Estimates for ideal, clean interfaces

At the ML-predicted r2SCAN+rVV10 level, Cr$_3$C(001) [Pnma] on an AlGaN$_2$(110) [Pmc2$_1$] [wurtzite (10-10)] substrate (remark: this method failed a lab check: work of separation) shows a work of separation per unit area of 3.95 J m⁻².
According to ML-predicted r2SCAN+rVV10, NdTe(100) [Fm$\bar{3}$m] on a Tm(0001) [P6$_3$/mmc] substrate has a work of separation per unit area of 1.59 J m⁻².